Approximate values: calculated results with some random noise added.

Our approximate r2SCAN with HSE06 band edges estimate of the electron barrier height for a ScGe contact to 4H-SiC(0001) (remark: this method failed its lab check) is 1.11 eV.
If approximate DFT (r2SCAN) is used for P_As at the In0.25Ga0.75As/GaAs(001) interface (1.56·10¹⁴ at./cm²), the resulting shift in band alignment of In0.25Ga0.75As with respect to GaAs is 0.00 eV.
For reference, the approximate DFT (r2SCAN) free energy change per solute atom on segregation from the bulk to grain boundaries for Mo-doped Pt at 700 K is 0.1 eV.
The pair binding energy (neutral pair from neutral constituents, positive means attraction) obtained with approximate hybrid DFT (HSE06) for the F-Hf pair (FO–HfLa) in hexagonal lanthanum oxide (remark: a level of F_O(0) may be missing; a level of Hf_La(0) may be missing) is about 0.42 eV.
